Estimated by a model fitted to DFT

compound, functional, remark, interfacial work of separation [J m-2]
orthorhombic molybdenum trioxide (100)/cubic cesium chloride (110), ML-r2SCAN+rVV10, -, 0.23
hexagonal molybdenum monocarbide (10-10)/tetragonal NbPd3(001), ML-r2SCAN+rVV10, -, 5.25
Cmce Bi2TeO6(110) on P-3m1 La2O3(0001), ML-r2SCAN+rVV10, -, 1.25
hexagonal Ta2AlC(0001)/orthorhombic ruthenium diarsenide (010), ML-r2SCAN+rVV10, this method failed a lab check: work of separation, 4.37
P-4m2 CdZnTe2(112) [zincblende (110)] on F-43m InAs(100), ML-r2SCAN+rVV10, -, 0.66
Pnma CaSnO3(010) on P4/nmm ThOS(001), ML-r2SCAN+rVV10, -, 1.2
CuZn(110) on Li-ended LiAlO2(101) (γ-LiAlO2 structure), ML-r2SCAN+rVV10, this method failed a lab check: a work of adhesion's change between two substrates, 0.69
cubic zirconium nitride (100)/hexagonal rhenium(10-11), ML-r2SCAN+rVV10, -, 3.25
tetragonal strontium molybdate (112)/monoclinic lutetium niobate (010), ML-r2SCAN+rVV10, -, 1.02
cubic MgSe2(110)/cubic gallium phosphide (110), ML-r2SCAN+rVV10, -, 0.74
Co2Si-type dinickel germanide (001)/tetragonal NbPd3(001), ML-r2SCAN+rVV10, -, 4.33
hexagonal lanthanum(0001)/cubic scandium nitride (100), ML-r2SCAN+rVV10, this method failed a lab check: work of separation, 1.57